Estimates, from a fitted model

For each compound: ML-estimated volume per atom [Å³]; ML-estimated enthalpy of formation [eV per atom]
B4F11Th8 | 16.19 -2.96
AgAu5FO12Th | 14.40 -0.81
O3PdTh | 13.66 -2.72
ThNb8Rh4 | 17.49 -0.34
ThHB4 | 9.98 -0.58
Th4Sb6Pd7 | 22.2 -0.98
Ir2O6Th | 12.52 -1.92
Th0.8Gd0.2Mn12 | 14.10 -0.04